Calculated results with some random noise added

approximate HSE06 predicts that a pair made of calcium incorporated on the hafnium sublattice and nitrogen incorporated on the oxygen sublattice (Ca_Hf–N_O) in baddeleyite-type HfO2 has a binding energy E_b ((Ca_Hf-N_O) (q = -2) formed from Ca_Hf (q = -2) + N_O (q = 0), energy released on pairing) of 0.16 eV.

approximate HSE06 predicts that a pair made of iron incorporated on the gallium sublattice and a beryllium interstitial (Fe_Ga–Be_i) in wurtzite GaN (space group No. 186) has a binding energy E_b ((Fe_Ga-Be_i) (q = 0) formed from Fe_Ga (q = -1) + Be_i (q = +2) + e⁻, energy released on pairing) of 1.48 eV.

approximate HSE06 gives a pair made of phosphorus incorporated on the carbon sublattice and a missing carbon atom (P_C–v_C) in 4H-SiC a binding energy E_b (E_F at midgap, energy released on pairing) of 1.12 eV.